Predictions of a model fitted to DFT for possibly hypothetical materials.

Ni5 Rh6 V1 (P2_1/m, no. 11) was studied in ML-DFT (r2SCAN), where its imaginary part of the interband dielectric function at 3 eV equals 17.3.

Within ML-DFT (r2SCAN), Cr1 La2 Ta6 Zn1 (P4mm, no. 99) is found to have an imaginary part of the interband dielectric function at 3 eV of 15.8.

TiIn2Ge (Pc) was studied in ML-DFT (r2SCAN), where its imaginary part of the interband dielectric function at 3 eV equals 21.7.

Within ML-DFT (r2SCAN), Al2 Ni8 Sb1 (P4mm, no. 99) is found to have an imaginary part of the interband dielectric function at 3 eV of 9.0.

Ag3 Ca1 Cd3 Ga1 Ta2 (Immm, no. 71) was studied in ML-DFT (r2SCAN), where its imaginary part of the interband dielectric function at 3 eV equals 11.9.

Ir2 Rh3 Y2 Zn1 (P-6m2, no. 187) was studied in ML-DFT (r2SCAN), where its imaginary part of the interband dielectric function at 3 eV equals 13.9.

As2 P1 Pd12 (P-42_1c, no. 114) was studied in ML-DFT (r2SCAN), where its imaginary part of the interband dielectric function at 3 eV equals 13.2.

Rh1 Sc8 Zn3 (P6_3mc, no. 186) was studied in ML-DFT (r2SCAN), where its imaginary part of the interband dielectric function at 3 eV equals 11.4.

Mg5 Pt10 Si16 (F-43m, no. 216) was studied in ML-DFT (r2SCAN), where its imaginary part of the interband dielectric function at 3 eV equals 17.6.

Within ML-DFT (r2SCAN), Ga1 Pd6 Rh5 (Immm, no. 71) is found to have an imaginary part of the interband dielectric function at 3 eV of 12.4.

Ba1 Ca1 In1 Zn1 (F-43m, no. 216) was studied in ML-DFT (r2SCAN), where its imaginary part of the interband dielectric function at 3 eV equals 4.75.

Ag3 Al5 Sr1 (Cmcm, no. 63) was studied in ML-DFT (r2SCAN), where its imaginary part of the interband dielectric function at 3 eV equals 14.9.

Within ML-DFT (r2SCAN), C2 Sr1 Ta1 (Pnma, no. 62) is found to have an imaginary part of the interband dielectric function at 3 eV of 7.35.

Ba1 Cu2 K1 Te4 (I4mm, no. 107) was studied in ML-r²SCAN+rVV10, where its imaginary part of the interband dielectric function at 3 eV equals 3.79.

Within ML-DFT (r2SCAN), Ba3RhGa2 (P4/mmm) is found to have an imaginary part of the interband dielectric function at 3 eV of 6.78.

Al7 Au1 Ca2 (P-4m2, no. 115) was studied in ML-DFT (r2SCAN), where its imaginary part of the interband dielectric function at 3 eV equals 20.0.

Within ML-DFT (r2SCAN), C5 Hf1 Ti5 (C2/m, no. 12) is found to have an imaginary part of the interband dielectric function at 3 eV of 12.9.

Within ML-DFT (r2SCAN), Co7 Mn2 Y3 (R-3m, no. 166) is found to have an imaginary part of the interband dielectric function at 3 eV of 15.0.

Hf5 Pd2 Ti1 Zr1 (P4/mmm, no. 123) was studied in ML-DFT (r2SCAN), where its imaginary part of the interband dielectric function at 3 eV equals 11.8.

In4 Sr1 (Cmcm, no. 63) was studied in ML-DFT (r2SCAN), where its imaginary part of the interband dielectric function at 3 eV equals 11.8.

Within ML-DFT (r2SCAN), BaLa8Co4 (I4/m) is found to have an imaginary part of the interband dielectric function at 3 eV of 12.4.

Within ML-DFT (r2SCAN), Ga1 Ni5 Ta2 (Cmmm, no. 65) is found to have an imaginary part of the interband dielectric function at 3 eV of 20.7.

Within ML-DFT (r2SCAN), N1 Nb1 Sc1 Ta1 Ti1 (P4/mmm, no. 123) is found to have an imaginary part of the interband dielectric function at 3 eV of 15.0.

Ce6Ti5Ga (Cmmm) was studied in ML-DFT (r2SCAN), where its imaginary part of the interband dielectric function at 3 eV equals 16.7.

NbZn2Ga6Ru2Au (I-42d) was studied in ML-DFT (r2SCAN), where its imaginary part of the interband dielectric function at 3 eV equals 19.5.

Pt6 Rh1 Ti2 (C2/m, no. 12) was studied in ML-DFT (r2SCAN), where its imaginary part of the interband dielectric function at 3 eV equals 24.6.

B3 Ni1 V1 (Cmcm, no. 63) was studied in ML-DFT (r2SCAN), where its imaginary part of the interband dielectric function at 3 eV equals 14.9.

Sc7Rh2Se2 (Imm2) was studied in ML-DFT (r2SCAN), where its imaginary part of the interband dielectric function at 3 eV equals 10.8.

La2 Pd2 Zn15 (Pmm2, no. 25) was studied in ML-DFT (r2SCAN), where its imaginary part of the interband dielectric function at 3 eV equals 12.0.

Within ML-DFT (r2SCAN), Al4PS3 (Pm-3m) is found to have an imaginary part of the interband dielectric function at 3 eV of 4.18.

Ba1 Se3 Ti1 (C222_1, no. 20) was studied in ML-r²SCAN+rVV10, where its imaginary part of the interband dielectric function at 3 eV equals 7.32.

Within ML-r²SCAN+rVV10, La6AsS5 (C2/m) is found to have an imaginary part of the interband dielectric function at 3 eV of 2.87.